A fitted model's guesses for possibly hypothetical materials (not calculations):

Calculations on Cu5Mg9BeAl5Sb20 (No. 82) with ML-HSE06 hybrid DFT yield an estimated band gap of 0.2 eV.

Calculations on Y2MgIr3Ge4 (No. 115) with ML-HSE06 hybrid DFT yield an estimated band gap of 0.0 eV.

Calculations on CsInGeTe4P (P21/c) with ML-evGW0 yield an estimated band gap of 2.0 eV.

Calculations on CuAs4Pd (No. 3) with ML-HSE06 hybrid DFT yield an estimated band gap of 0.0 eV.

With ML-GW (G0W0 from HSE06), we obtain for Ag2NiOF2 (No. 139) an estimated band gap of 2.1 eV.

With ML-HSE06 hybrid DFT, we obtain for Ba2Zr3TiSi3Pt4 (No. 139) an estimated band gap of 0.0 eV.

Calculations on ordered AlGe0.5Si0.5AsO6 (No. 35) with ML-DD-r2SCANH with spin-orbit coupling yield an estimated band gap of 5.6 eV.

With ML-HSE06 hybrid DFT, we obtain for Cs4(CN)I3 (No. 8) an estimated band gap of 5.2 eV.